Calculated results with some random noise added

{"compound": "monoclinic HfO2", "system": "La_Hf substitutional defect immediately neighbouring S occupying one O site", "method": "approximate HSE06", "remark": "the host may rearrange around La_Hf–S_O(+3); a level of La_Hf–S_O may be missing", "energy released by the reaction La_Hf(-1) + S_O(+4) → La_Hf–S_O(+3) [eV]": 1.36}
{"compound": "α-Al2O3", "system": "nearest-neighbor pair of a V_Al vacancy and F at an O site", "method": "approximate HSE06", "transition level below conduction band (0/-1) [eV]": 6.82}
{"compound": "alpha-GaN", "system": "nearest-neighbour configuration of B on the Ga sublattice and substitutional C on the N site", "method": "approximate HSE06", "fixed-charge binding energy for B_Ga(0) + C_N(0) → B_Ga–C_N(0) [eV]": 0.56}
{"compound": "monoclinic ZrO2", "system": "nearest-neighbor pair of substitutional Nb on the Zr sublattice and N in place of one O atom", "method": "approximate HSE06", "remark": "N_O–Nb_Zr(+6) may not be converged", "binding energy (positive if they attract) (Fermi level at the host's own trapped hole's level) [eV]": -0.24}
{"compound": "4H-SiC", "space_group": "P63mc", "system": "P substituting for C paired with one N atom in an interstitial position at nearest-neighbour distance", "method": "approximate HSE06", "position of the +2/0 level above the VBM [eV]": 1.11}
{"compound": "β-Ga2O3", "system": "substitutional Ti on the Ga site with one Ca atom in place of a host Ga atom as its nearest neighbour", "method": "approximate HSE06", "binding energy (attraction positive) for Ca_Ga(0) + Ti_Ga(+1) → Ca_Ga–Ti_Ga(+1) [eV]": 0.23}